Estimates from a network trained on simulations for possibly hypothetical materials:

AcLa3Si4N4 in P-6m2; ML-r²SCAN, quasi-harmonic to first order; average linear CTE at room temperature (r2SCAN): 8.9 ×10⁻⁶ K⁻¹
MgTi$_{2}$ in Pnma; ML-r²SCAN, quasi-harmonic to first order; average linear CTE at room temperature (r2SCAN): 11.1 ×10⁻⁶ K⁻¹
Gd$_{4}$Ti$_{7}$Si$_{2}$WC$_{8}$ in P1; ML-r²SCAN, quasi-harmonic to first order; average linear CTE at room temperature (r2SCAN): 6.2 ×10⁻⁶ K⁻¹
strontium diazenide in I4/mmm; ML-r2SCAN meta-GGA; direction-averaged coefficient of linear thermal expansion (CLTE) at room temperature: 18.4 ×10⁻⁶ K⁻¹
Ca$_{19}$Ti$_{4}$N$_{18}$ in R3; ML-r2SCAN meta-GGA; direction-averaged coefficient of linear thermal expansion (CLTE) at room temperature: 9.2 ×10⁻⁶ K⁻¹
H4WC3 in P61; ML-r2SCAN meta-GGA; direction-averaged coefficient of linear thermal expansion (CLTE) at room temperature: 17.2 ×10⁻⁶ K⁻¹
Be2AlO2N in P-3m1; ML-r²SCAN, quasi-harmonic to first order; average linear CTE at room temperature (r2SCAN): 5.9 ×10⁻⁶ K⁻¹
LaScAl$_{4}$ in F-43m; ML-r²SCAN, quasi-harmonic to first order; average linear CTE at room temperature (r2SCAN): 12.0 ×10⁻⁶ K⁻¹
Sm3PaTeO6 in I4/mmm; ML-r²SCAN, quasi-harmonic to first order; average linear CTE at room temperature (r2SCAN): 10.6 ×10⁻⁶ K⁻¹
InBi$_{7}$As$_{8}$ in F-43m; ML-r²SCAN+rVV10; direction-averaged coefficient of linear thermal expansion (CLTE) at room temperature: 7.2 ×10⁻⁶ K⁻¹
GaSbO4 in Cmmm; ML-r²SCAN, quasi-harmonic to first order; average linear CTE at room temperature (r2SCAN): 5.3 ×10⁻⁶ K⁻¹
Ru$_{5}$Rh$_{8}$Au$_{15}$ in Imm2; ML-r²SCAN, quasi-harmonic to first order; average linear CTE at room temperature (r2SCAN): 11.3 ×10⁻⁶ K⁻¹
NiNb$_{2}$N$_{4}$ in P-1; ML-r²SCAN, quasi-harmonic to first order; average linear CTE at room temperature (r2SCAN): 5.9 ×10⁻⁶ K⁻¹
ZnCdAg in Amm2; ML-r2SCAN meta-GGA; direction-averaged coefficient of linear thermal expansion (CLTE) at room temperature: 23.6 ×10⁻⁶ K⁻¹
Tm2ScAsP2O12 in I41md; ML-r²SCAN, quasi-harmonic to first order; average linear CTE at room temperature (r2SCAN): 3.4 ×10⁻⁶ K⁻¹
Co6Si2B in P6mm; ML-r²SCAN, quasi-harmonic to first order; average linear CTE at room temperature (r2SCAN): 10.8 ×10⁻⁶ K⁻¹
titanium aluminum carbide 312 in P-4m2; ML-r²SCAN, quasi-harmonic to first order; average linear CTE at room temperature (r2SCAN): 6.5 ×10⁻⁶ K⁻¹
Mn3Fe6Ni4Ge5Rh2 in P-6m2; ML-r²SCAN, quasi-harmonic to first order; average linear CTE at room temperature (r2SCAN): 13.6 ×10⁻⁶ K⁻¹
In$_{3}$AsTe$_{2}$ in P-3m1; ML-r²SCAN, quasi-harmonic to first order; average linear CTE at room temperature (r2SCAN): 18.6 ×10⁻⁶ K⁻¹
La$_{2}$CuPt$_{10}$ in Cm; ML-r²SCAN+rVV10, quasi-harmonic to first order; average linear CTE at room temperature (r2SCAN): 8.8 ×10⁻⁶ K⁻¹
TaTiNbAl$_{2}$ in R-3m; ML-r²SCAN, quasi-harmonic to first order; average linear CTE at room temperature (r2SCAN): 6.9 ×10⁻⁶ K⁻¹
Sn4TeSe3 in R3m; ML-r²SCAN+rVV10; direction-averaged coefficient of linear thermal expansion (CLTE) at room temperature: 13.5 ×10⁻⁶ K⁻¹
CoNiSi in Pnma; ML-r²SCAN, quasi-harmonic to first order; average linear CTE at room temperature (r2SCAN): 10.5 ×10⁻⁶ K⁻¹
ThNb$_{2}$Ga in Imma; ML-r²SCAN, quasi-harmonic to first order; average linear CTE at room temperature (r2SCAN): 8.5 ×10⁻⁶ K⁻¹